Surrogate-model predictions

| Crystal | Functional | Remark | Work of separation [J/m²] |
|---|---|---|---|
| orthorhombic palladium monosilicide (111) grown on cubic HoAuSn(110) | ML-r²SCAN+rVV10 | this method failed a lab check: work of separation | 2.31 |
| tetragonal iridium oxide (100) grown on cubic yttrium platinum antimonide (100) | ML-r²SCAN+rVV10 | this method failed a lab check: work of separation | 2.66 |
| cubic YMg(100) grown on tetragonal praseodymium oxyiodide (001) | ML-r²SCAN+rVV10 | this method failed a lab check: work of separation | 0.51 |
| tetragonal tantalum dioxide (101) grown on monoclinic lutetium niobate (110) | ML-r²SCAN+rVV10 | this method failed a lab check: work of separation | 1.65 |
| orthorhombic nickel monoboride (110) grown on cubic platinum(100) | ML-r²SCAN+rVV10 | - | 4.01 |
| rhombohedral Ca2AsI(10-11) grown on hexagonal BaAgP(0001) | ML-r²SCAN+rVV10 | - | 0.84 |
| tetragonal Zr3Si(100) grown on rhombohedral LiPb(10-11) | ML-r²SCAN+rVV10 | - | 2.22 |
| orthorhombic tungsten ditelluride (001) grown on hexagonal Ti2GaC(10-10) | ML-r²SCAN+rVV10 | - | 0.79 |